Machine-learning estimates

With ML-r2SCAN+rVV10 with HSE06 band edges, we obtain for the KBr(110) (rock salt structure)–Ni(111) interface a φ_Bn of 2.10 eV.
With ML-r2SCAN+rVV10 with HSE06 band edges, we obtain for the BaO(001) (rock salt structure)–Nb(110) interface a φ_Bn of -0.06 eV.
With ML-r2SCAN+rVV10 with HSE06 band edges, we obtain for the ZnWO4(010) (wolframite structure)–Ga(010) interface a φ_Bn of 0.47 eV.
With ML-r2SCAN+rVV10 with HSE06 band edges, we obtain for Zr(0001) on Sr-ended SrHfO3(010) (orthorhombic perovskite structure) a φ_Bn of 1.25 eV.
With ML-r2SCAN+rVV10 with HSE06 band edges, we obtain for the TiO2-terminated BaTiO3(001) (cubic perovskite structure)–Tl(0001) interface a φ_Bn of -0.03 eV.
With ML-r2SCAN+rVV10 with HSE06 band edges, we obtain for Sb(0001) on MgAl2O4(001) (spinel structure) a φ_Bn of 3.76 eV.
With ML-r2SCAN+rVV10 with HSE06 band edges, we obtain for the Pb-terminated PbTiO3(100) (tetragonal perovskite structure)–Al(001) interface a φ_Bn of 0.89 eV.
With ML-r2SCAN+rVV10 with HSE06 band edges, we obtain for Ni(001) on LiCl(001) (rock salt structure) a φ_Bn of 3.56 eV.
With ML-r2SCAN+rVV10 with HSE06 band edges, we obtain for Ru(0001) on LaScO3(010) (orthorhombic perovskite structure) a φ_Bn of 3.04 eV.
Calculations on CoAl(110) on Ta2O5(100) (B-type pentoxide structure) with ML-r2SCAN+rVV10 with HSE06 band edges yield a φ_Bn of 0.90 eV.
Calculations on Pd(111) on GaN(11−20) (wurtzite structure) with ML-r2SCAN+rVV10 with HSE06 band edges yield a φ_Bn of 1.61 eV.
Calculations on RuAl(110) on Sb2O3(100) (valentinite structure) with ML-r2SCAN+rVV10 with HSE06 band edges yield a φ_Bn of 1.22 eV.
With ML-r2SCAN+rVV10 with HSE06 band edges, we obtain for the KCl(001) (rock salt structure)–CuPd(110) interface a φ_Bn of 2.90 eV.
With ML-r2SCAN+rVV10 with HSE06 band edges, we obtain for the SrO(001) (rock salt structure)–Ta(110) interface a φ_Bn of 0.60 eV.
With ML-r2SCAN+rVV10 with HSE06 band edges, we obtain for the LaOCl(001) (matlockite structure)–Y(0001) interface a φ_Bn of 0.81 eV.
With ML-r2SCAN+rVV10 with HSE06 band edges, we obtain for the SnO(001) (litharge structure)–V(110) interface a φ_Bn of -0.15 eV.
With ML-r2SCAN+rVV10 with HSE06 band edges, we obtain for the Li3PO4(010) (lithiophosphate structure)–CuZn(110) interface a φ_Bn of 4.50 eV.
With ML-r2SCAN+rVV10 with HSE06 band edges, we obtain for Ir(111) on CaTiO3(001) (orthorhombic perovskite structure) a φ_Bn of 0.57 eV.
Calculations on the Ta2O5(111) (B-type pentoxide structure)–Au(001) interface with ML-r2SCAN+rVV10 with HSE06 band edges yield a φ_Bn of 1.50 eV.
Calculations on the LaPO4(001) (monazite structure)–Pd(111) interface with ML-r2SCAN+rVV10 with HSE06 band edges yield a φ_Bn of 3.96 eV.
Calculations on the ZrO2(001) (tetragonal zirconia structure)–Be(0001) interface with ML-r2SCAN+rVV10 with HSE06 band edges yield a φ_Bn of 1.12 eV.
Calculations on the LaScO3(001) (orthorhombic perovskite structure)–Ce(001) interface with ML-r2SCAN+rVV10 with HSE06 band edges yield a φ_Bn of 1.30 eV.
Calculations on the Sr-terminated SrHfO3(101) (orthorhombic perovskite structure)–Sb(0001) interface with ML-r2SCAN+rVV10 with HSE06 band edges yield a φ_Bn of 3.75 eV.
With ML-r2SCAN+rVV10 with HSE06 band edges, we obtain for Cu(001) on Li2O(111) (antifluorite structure) a φ_Bn of 4.61 eV.